Estimated by a model fitted to DFT

formula & space group & system & functional & remark & result \\
\hline
In0.5Ga0.5As, with In and Ga in alternate (001) planes (the real alloy is mostly random) & - & Ta substituting for In beside Sc in place of one Ga atom & estimated HSE06 & - & neutral binding energy 0.07 eV \\
zinc-blende GaAs & F-43m & Hf replacing a Ga atom paired with Sc substituting for Ga & ML-estimated HSE06 & - & binding energy (Fermi level at the conduction band's bottom) 0.04 eV \\
θ-Al2O3 & C2/m & nearest-neighbor pair of carbon at an aluminum site and arsenic on the oxygen site & ML-estimated HSE06 & - & binding energy for As_O(+1) + C_Al(+1) → As_O–C_Al(+2) 1.73 eV \\
3C-SiC & - & complex of Ag on the Si site and a K_i interstitial & ML-estimated HSE06 & shallow levels aren't counted & location of ε(+1/0) above the valence band edge 0.34 eV \\